{"compound": "In3ScLi2SiTe3Se6", "space_group": "Pc", "system": "300 K", "method": "ML-DFT (r2SCAN)", "lattice thermal conductivity without isotope scattering [W/(m·K)]": 1.60}
{"compound": "Cs2Ag2ZrS4", "space_group": "C222", "system": "temperature: 300", "method": "ML-DFT (r2SCAN)", "isotopically pure average lattice thermal conductivity at 300 K (r2SCAN, BTE) [W/(m·K)]": 0.74}
{"compound": "In2Sr2O5", "space_group": "Pbcm", "system": "300 K", "method": "ML-r2SCAN+rVV10", "lattice thermal conductivity without isotope scattering [W/(m·K)]": 3.14}
{"compound": "MnBiBa2S5", "space_group": "Cmc21", "system": "300 K", "method": "ML-r2SCAN+rVV10", "lattice thermal conductivity without isotope scattering [W/(m·K)]": 1.07}